ML estimates (not simulated directly).

[ML-r2SCAN meta-GGA] rhombohedral Ca2Zr7O16 (R-3), temperature: 300: average lattice thermal conductivity κL at 300 K without isotope scattering (Boltzmann transport equation, r2SCAN) = 4.8 W m⁻¹ K⁻¹
[ML-r2SCAN with HSE06 band edges] cubic Ga4SbP3 (P-43m), point defect Sb_Ga (remark: further charges may be stable): (-1/0) thermodynamic transition level above the valence band edge = 1.43 eV
[ML-r2SCAN meta-GGA] W (Im-3m), dilute Ge solute: solution energy E_sol (elemental solute reference) = 1.20 eV
[ML-r2SCAN meta-GGA] H-terminated diamond (110) with an YRh5 overlayer: interfacial energy per unit area (γ_int) = 0.29 J m⁻²
[ML-r2SCAN meta-GGA] rhombohedral Sc8N5 (R-3m), Sc–N antisite pair, charge: 0: site-exchange energy for two neighboring atoms = 8.93 eV
[ML-r2SCAN meta-GGA] CoPtZnGa (F-43m): incompressibility = 173 GPa
[ML-r2SCAN meta-GGA] monoclinic C4H14Br4N2Sn (P2_1/c), (131) face: surface energy γ = 0.09 J m⁻²
[ML-r2SCAN+rVV10] hexagonal BaZr3N4 (P6_3/mmc), (0001) face: surface energy γ = 0.82 J m⁻²
[ML-r2SCAN+rVV10] Sn (100) in contact with MnP-structured PdSi (011) (remark: this method failed a lab check): reversible work per unit area to separate the interface into two free surfaces = 1.51 J m⁻²
[ML-r2SCANh] BaZr2Cu10SnSe12 (I222): ε_inf = 7.56
[ML-r2SCAN+rVV10 with HSE06 band edges] CdTe (100) (F-43m) deposited on MgH2 (100) (P4_2/mnm), lattice match 2: barrier height for holes going from the film to the substrate = 2.20 eV
[ML-r2SCAN meta-GGA] tetragonal AgMg31O32 (P4/mmm) (remark: without LO-TO splitting): maximum zone-center phonon frequency (no LO-TO splitting) = 645 cm-1
[ML-r2SCAN with hybrid band edges] amorphous Ti0.9Sm0.1O1.95 on GaN (remark: a learned potential made the glass; this method failed a lab check; 4f levels left out): barrier height for electrons going from the semiconductor to the insulator = 0.67 eV
[ML-r2SCAN meta-GGA] tetragonal Li4PaIrO8 (I4/m), (001) face: surface energy γ = 0.65 J m⁻²
[ML-r2SCAN meta-GGA] carbon in aluminum at 450 K: ΔG_seg (bulk → GB) = -0.51 eV
[ML-DFT (PBEsol)] MnAu3 (Pm-3m): resistivity ρ at 300 K = 10.2 uOhm cm
[ML-r2SCAN meta-GGA] LiAl6Pd (P4/mmm), (001) surface: surface energy γ = 0.97 J m⁻²
[ML-HSE06 hybrid DFT] Np2Cu2PuSe5 (C2/m): estimated band gap Eg = 0.63 eV
[ML-r2SCAN meta-GGA] YPt3 on AlN(0001): interfacial energy per unit area (γ_int) = 1.60 J m⁻²
[ML-r2SCAN+rVV10 with HSE06 band edges] triclinic ZnGaAsTe (P1), point defect V_Ga, in the growth that favours it most (remark: further charges may be stable): defect formation energy at mid-gap = 1.87 eV
[ML-r2SCAN with HSE06 band edges] BaSnO3 (P63/mmc), Fe on Sn's site (remark: further charges may be stable): (-1/0) thermodynamic transition level above the valence band edge = 1.96 eV
[ML-r2SCAN with HSE06 band edges] Cs2Mg6Si4O15 (P2/c), Cu on Mg's site, in the growth that favours it most (remark: further charges may be stable): defect formation energy at mid-gap = 0.52 eV
[ML-r2SCAN+rVV10 with HSE06 band edges] Bi2Se3O10 (100) (C2/c) deposited on Ag3AsS4 (010) (Pmn2_1): barrier height for holes going from the film to the substrate = -2.42 eV
[ML-HSE06 hybrid DFT] tetragonal La2TiMgNb2Hf2 (P-4m2): estimated band gap Eg = 0.00 eV